The ML-estimated c-axis length of tetragonal H10AlC6Cl (No. 76) lies near 10.99 Å.